Task: estimate the ML-r²SCAN+U result for CoPd2HfO6 in C2/c.
Answer: min(E_non-FM) − EFM -4 meV per magnetic atom

Q: What does ML-r²SCAN+U give for Ni2CoPdO4 in P1?
A: The min(E_non-FM) − EFM is -28 meV per magnetic atom.

Task: estimate the ML-r²SCAN+U result for Cu3Ti2Nb2O12 in R3m.
Answer: min(E_non-FM) − EFM -1 meV per magnetic atom

Task: estimate the ML-r²SCAN result for Ir7MoN16 in P1.
Answer: min(E_non-FM) − EFM -3 meV per magnetic atom

Q: What does ML-r²SCAN give for Eu6IO12 in R-3?
A: The min(E_non-FM) − EFM is 5 meV per magnetic atom.

Task: estimate the ML-r²SCAN result for Fe4Pt10ZnGe in P2/m.
Answer: min(E_non-FM) − EFM -1 meV per magnetic atom

Q: What does ML-r²SCAN give for SrCrNiPdP3 in P21/m?
A: The min(E_non-FM) − EFM is -24 meV per magnetic atom.

Q: What does ML-HSE06 give for HgCoMnF6 in R3?
A: The min(E_non-FM) − EFM is -11 meV per magnetic atom.